{"formula": "ScGeO3", "sg": "Fd-3m, No. 227", "xc": "ML-r2SCAN", "estimated energy gap [eV]": 2.99}
{"formula": "Ag2MgSiSeS3", "sg": "Cm, No. 8", "xc": "ML-r2SCAN+rVV10", "estimated energy gap [eV]": 1.71}